compound  functional  remark  conduction band offset ΔEc (positive if lower in In0.75Ga0.25As0.625P0.375) [eV]
In0.75Ga0.25As0.625P0.375/In0.875Al0.125As0.1875P0.8125 heterojunction, pseudomorphic on InP(001)  ML-HSE06 + SOC  this method failed a lab check  0.32